crystal, theory, remark, Vth shift [V]
a-SiO₂/a-HfO₂ heterostructure with a ternary oxide interlayer of 50 cation% B and 50 cation% Pa at a cation sheet density of 3.6×10¹⁴ cm⁻², ML-r2SCAN meta-GGA, a learned potential made the glass; this method failed a lab check; the HfO2 is largely crystalline, -0.238
stack with a mixed oxide of promethium (75%) and samarium (25%) between amorphous SiO₂ and amorphous HfO₂, ML-r2SCAN meta-GGA, a learned potential made the glass; this method failed a lab check; the HfO2 is largely crystalline, -0.540
amorphous SiO₂/HfO₂ stack with a layer of bismuth oxide at a cation areal density of 10.9×10¹⁴ cm⁻², ML-r2SCAN meta-GGA, a learned potential made the glass; this method failed a lab check; the HfO2 is largely crystalline, -0.719
stack with a mixed oxide of cerium (50%) and tantalum (50%) between amorphous SiO₂ and amorphous HfO₂, ML-r2SCAN meta-GGA, a learned potential made the glass; this method failed a lab check; the HfO2 is largely crystalline, -0.438
stack with a mixed oxide of sodium (75%) and barium (25%) between amorphous SiO₂ and amorphous HfO₂, ML-r2SCAN meta-GGA, a learned potential made the glass; this method failed a lab check; the HfO2 is largely crystalline, -1.575
stack with a mixed oxide of gadolinium (75%) and tungsten (25%) between amorphous SiO₂ and amorphous HfO₂, ML-r2SCAN meta-GGA, a learned potential made the glass; this method failed a lab check; the HfO2 is largely crystalline, -0.310
stack with a mixed oxide of indium (75%) and tellurium (25%) between amorphous SiO₂ and amorphous HfO₂, ML-r2SCAN meta-GGA, a learned potential made the glass; this method failed a lab check; the HfO2 is largely crystalline, -0.254
stack with a mixed oxide of strontium (75%) and dysprosium (25%) between amorphous SiO₂ and amorphous HfO₂, ML-r2SCAN meta-GGA, a learned potential made the glass; this method failed a lab check; the HfO2 is largely crystalline, -1.004
a-SiO₂/a-HfO₂ heterostructure with a ternary oxide interlayer of 50 cation% Ag and 50 cation% Ho at a cation sheet density of 10.9×10¹⁴ cm⁻², ML-r2SCAN meta-GGA, a learned potential made the glass; this method failed a lab check; the HfO2 is largely crystalline, -0.828
amorphous SiO2/HfO2 with an oxide layer of 50% Gd and 50% Mg, ML-r2SCAN meta-GGA, a learned potential made the glass; this method failed a lab check; the HfO2 is largely crystalline, -0.408
stack with a mixed oxide of silver (75%) and calcium (25%) between amorphous SiO₂ and amorphous HfO₂, ML-r2SCAN meta-GGA, a learned potential made the glass; this method failed a lab check; the HfO2 is largely crystalline, -0.977
stack with a mixed oxide of lanthanum (50%) and promethium (50%) between amorphous SiO₂ and amorphous HfO₂, ML-r2SCAN meta-GGA, a learned potential made the glass; this method failed a lab check; the HfO2 is largely crystalline, -0.608
stack with a mixed oxide of barium (50%) and tungsten (50%) between amorphous SiO₂ and amorphous HfO₂, ML-r2SCAN meta-GGA, a learned potential made the glass; this method failed a lab check; the HfO2 is largely crystalline, -0.815
stack with a mixed oxide of magnesium (75%) and europium (25%) between amorphous SiO₂ and amorphous HfO₂, ML-r2SCAN meta-GGA, a learned potential made the glass; this method failed a lab check; the HfO2 is largely crystalline, -0.367
a-SiO₂/a-HfO₂ heterostructure with a ternary oxide interlayer of 50 cation% B and 50 cation% Li at a cation sheet density of 3.6×10¹⁴ cm⁻², ML-r2SCAN meta-GGA, a learned potential made the glass; this method failed a lab check; the HfO2 is largely crystalline, -0.714
amorphous SiO2/HfO2 with an oxide layer of 75% In and 25% Tc, ML-r2SCAN meta-GGA, a learned potential made the glass; this method failed a lab check; the HfO2 is largely crystalline, -0.157